Neural-network predictions for materials that may not exist (not first-principles results):

With ML-r2SCAN+U, we obtain for the (1-22) face of SrNiP2O7 (P-1, no. 2) (from the bulk band edges) an IP of 7.58 eV.
With ML-r²SCAN, we obtain for the (101) face of BaNd2PtO5 (P4/mbm, no. 127) (from the bulk band edges) (remark: 4f levels left out) an IP of 4.08 eV.
With ML-r2SCAN+rVV10, we obtain for the (101) face of TlBrF (I4/mmm, no. 139) (from the bulk band edges) an IP of 6.44 eV.
Calculations on the (001) face of C14Br16Ag2F6N6O8Se2 (C2/m, no. 12) (from the bulk band edges) with ML-r2SCAN+rVV10 yield an IP of 6.04 eV.
Calculations on the (100) face of NH4PO2 (P21/c, no. 14) (from the bulk band edges) with ML-HSE06 yield an IP of 6.62 eV.
Calculations on the (001) face of Cs2RbCo(CN)6 (P21/c, no. 14) (from the bulk band edges) with ML-HSE06 yield an IP of 7.93 eV.
With ML-HSE06, we obtain for the (100) surface of GaCrVO6 (P42nm) (from the bulk band edges) an IP of 8.10 eV.
With ML-HSE06, we obtain for the (10-11) face of tricalcium dibismuthide (Ca3Bi2) (P-3m1, no. 164) (from the bulk band edges) an IP of 3.15 eV.
Calculations on the (01-18) surface of Rb2YBiP4S12 (R3m) (from the bulk band edges) with ML-HSE06 yield an IP of 6.50 eV.
Calculations on the (10-11) face of Ba2O3 (R-3c, no. 167) (from the bulk band edges) with ML-r²SCAN yield an IP of 2.84 eV.
With ML-r²SCAN, we obtain for the (100) surface of B3AsO6 (P213) (from the bulk band edges) an IP of 8.13 eV.
Calculations on the (010) face of NaBaLaSiO5 (Ima2, no. 46) (from the bulk band edges) with ML-HSE06 yield an IP of 5.66 eV.
Calculations on the (201) face of KBa2Nb3O10 (P4/mmm, no. 123) (from the bulk band edges) with ML-r²SCAN yield an IP of 5.73 eV.
With ML-r²SCAN, we obtain for the (010) face of YScAl2O6 (Pmn21, no. 31) (from the bulk band edges) an IP of 7.20 eV.
Calculations on the (100) face of Ca5Si2As12Se9 (C2, no. 5) (from the bulk band edges) with ML-HSE06 yield an IP of 5.45 eV.
Calculations on the (102) surface of Ba3Ge2 (P43212) (from the bulk band edges) with ML-r²SCAN yield an IP of 2.21 eV.
With ML-HSE06, we obtain for the (11-20) face of AuRhO2 (P63/mmc, no. 194) (from the bulk band edges) an IP of 5.62 eV.
Calculations on the (10-10) face of gallium(III) phosphide (GaP) (P63mc, no. 186) (from the bulk band edges) with ML-HSE06 yield an IP of 5.58 eV.
With ML-r²SCAN, we obtain for the (01-12) face of TeS3 (R-3c, no. 167) (from the bulk band edges) an IP of 5.54 eV.
With ML-HSE06, we obtain for the (010) face of Y3ONSe2 (C2/m, no. 12) (from the bulk band edges) an IP of 4.91 eV.
With ML-HSE06, we obtain for the (010) surface of FeAs2 (Pnnm) (from the bulk band edges) an IP of 5.92 eV.
With ML-HSE06, we obtain for the (010) face of CrMoF7 (P-1, no. 2) (from the bulk band edges) an IP of 7.73 eV.
With ML-r²SCAN, we obtain for the (10-12) face of SnGe2O6 (P-31m, no. 162) (from the bulk band edges) an IP of 8.45 eV.
Calculations on the (010) surface of Te2CrVO6 (P21/c) (from the bulk band edges) with ML-HSE06 yield an IP of 5.73 eV.